Estimates, from a fitted model

# ML-estimated band gap [electron-volts]; ML-estimated ΔH_f [eV per atom]; ML-estimated melting temperature T_m [K]; ML-estimated Youngs modulus [GPa]; ML-estimated polycrystalline bulk modulus [GPa]
TlSbSe1.6S0.4: 1.07 -0.32 741 27.6 22.6
SbPSe4 (P-1): 1.65 -0.18 744 27.2 21.8
BaY2Ni0.92Co0.08O5: 2.20 -3.10 2223 172 133
La4Se7: 1.29 -2.13 1953 86 71
CsSb3Se2O12: 3.84 -1.43 1138 72 47.9
Zn1.6Cd1.4P2 (No. 137): 0.99 -0.29 1190 77 69
PtC4O2I2: 2.22 -0.19 681 17.8 12.0
K2CdTe2: 2.62 -0.96 995 21.0 17.7
Er0.1Al0.9N: 5.13 -1.64 2367 261 190
Y5H3Se2O4: 3.15 -2.66 1935 143 103
PtSeS: 0.85 -0.38 1238 78 49.6
FeP2SO7 (P21/c): 3.42 -1.98 980 87 56
LiAlSi14: 0.97 -0.04 1210 129 87
Rb2Zn0.6Hg2.4Te4: 1.55 -0.61 908 26.5 20.4
LaAgZrS4 (No. 74): 1.73 -1.68 1507 64 68
RuSCl: 1.10 -0.68 1024 78 56
Cs0.3K2.7InCl6: 4.50 -1.94 881 19.3 15.5
GaAs0.86Bi0.14: 0.63 -0.35 1171 99 72
Fe3Ir2Br4O4: 2.04 -0.95 1196 54 38.0
Ce0.78Nd0.22CuSe2: 1.37 -1.46 1494 79 67
PbSiGa2S6: 2.78 -0.82 1150 52 37.0
CsTlGeBr4: 2.42 -1.13 619 17.0 12.1
Te0.26Se0.74: 1.36 -0.01 586 34.4 17.3
Eu5Mg6TlSb6As3: 0.57 -0.92 1346 62 40.3